Machine-learning estimates, not calculations

When BaO2(110) [I4/mmm]/RbF(100) [Fm-3m] is calculated with ML-predicted r2SCAN+rVV10, the work per unit area to separate the interface into two free surfaces is 0.32 J m⁻².